Crystal & Space group & System & Theory & Remark & Result \\
\hline
Ba$_2$ZrTiO$_6$ & #225 & barium-site palladium (PdBa), under the most favorable growth conditions for the defect & ML-r2SCAN with HSE06 band edges & further charges may be stable & formation energy with the Fermi level at midgap 2.36 eV \\
Ca0.5Pb0.5Zr0.5Hf0.5O3/BaHf0.75Ti0.25O3 on SrTiO3(001) & - & - & an ML model of a dielectric-dependent hybrid+SOC & this method failed a lab check & CBO (second layer relative to the first layer) -1.30 eV \\
amorphous Zr59La29Ba12 oxide & - & - & ML-r2SCAN & a learned potential made the glass & zero-frequency dielectric constant 22.2 \\
amorphous La$_{0.75}$Hf$_{0.11}$Si$_{0.1}$Ba$_{0.04}$O$_{1.59}$ & - & - & ML-r2SCAN+rVV10 & a learned potential made the glass & Young's modulus 81 GPa \\
Ba$_{0.5}$Sr$_{0.5}$Hf$_{0.5}$Sn$_{0.5}$O$_3$–KNbO$_3$ heterointerface grown on NaTaO$_3$(001) & - & - & an ML model of a dielectric-dependent hybrid+SOC & this method failed a lab check & VBO (first layer relative to the second layer) -0.31 eV \\
InAs–Al$_{0.5625}$Ga$_{0.4375}$As$_{0.4375}$Sb$_{0.5625}$ heterointerface grown on GaSb(001) & - & - & ML-HSE06+SOC & this method failed a lab check & CBO (second layer relative to the first layer) 1.07 eV \\
BaPd$_5$Bi$_3$(001) slab & #38 & - & ML-r2SCAN & - & surface energy per unit area 0.64 J m-2 \\
SrBi$_2$O$_2$F$_4$ & #139 & - & ML-HSE06 & - & predicted energy band gap 3.98 eV \\
Fe(110) deposited on TiAl-ended Ti$_3$AlN(001) & - & - & ML-r2SCAN+rVV10 & this method failed a lab check & interfacial work of separation 3.67 J m-2 \\
B2 HoHg(110)/orthorhombic SiS$_2$(100) interface & - & - & ML-r2SCAN+rVV10 & this method failed a lab check & interfacial work of separation 0.72 J m-2 \\
GaAs$_{1-x}$Sb$_x$ (x = 0.625)–AlAs heterointerface grown on GaP(001) & - & - & ML-HSE06+SOC & this method failed a lab check & CBO (second layer relative to the first layer) -0.19 eV \\
amorphous SiO2/HfO2 with an oxide layer of 75% Ra and 25% Al & - & - & ML-r2SCAN & a learned potential made the glass; this method failed a lab check; the HfO2 is largely crystalline & threshold voltage shift -0.882 V \\
Sr$_2$CuO$_3$(011) slab & #71 & - & ML-r2SCAN+rVV10 & - & ionisation energy 2.61 eV \\
amorphous C-N-Si (22 at.% N and 21 at.% Si, balance C, ρ = 2.910 g/cm³) & - & - & ML-r2SCAN+rVV10 & a learned potential made the glass & Young's modulus 312 GPa \\
amorphous Se$_{0.55}$Sb$_{0.33}$Ge$_{0.12}$ & - & - & ML-r2SCAN+rVV10 & a learned potential made the glass & Young's modulus 20.0 GPa \\
K$_4$Li$_5$BN$_3$Cl$_3$ & #63 & - & ML-r2SCAN & - & high-frequency dielectric constant 2.96 \\
amorphous Y72Hf18Si10 oxynitride with 44% N & - & - & ML-r2SCAN+rVV10 & a learned potential made the glass & formation energy per atom (E$_{form}$) -2.80 eV atom⁻¹ \\
Mg$_3$BiSb$_5$ & #24 & - & ML-r2SCAN+rVV10 & - & bulk modulus B$_0$ 34.5 GPa \\
K$_3$LiPa$_3$S$_8$ & #166 & - & ML-r2SCAN+rVV10 & - & average electron effective mass 6.5 mₑ \\
K$_4$SeCl$_2$ & #141 & K_Se + Se_K antisite pair, charge: 0 & ML-r2SCAN+rVV10 & - & antisite pair formation energy (nearby sites) 4.48 eV \\
RbSc$_3$Te$_4$ & #194 & - & ML-r2SCAN+rVV10 & - & shear modulus μ 24.8 GPa \\
amorphous zirconium hafnium oxynitride (Zr$_{0.6}$Hf$_{0.4}$O$_{0.478}$N$_{1.015}$) & - & - & ML-r2SCAN & a learned potential made the glass & zero-frequency dielectric constant 28.9 \\
Dy$_3$AgGeS$_7$ & #2 & - & ML-HSE06 with spin-orbit coupling where it matters, over all directions & - & average electron effective mass 0.89 mₑ \\
ZnIn$_{32}$Ag$_7$Rh$_{24}$ & #131 & - & ML-r2SCAN+rVV10 & - & Drude plasma energy ħΩ_p 3.66 eV \\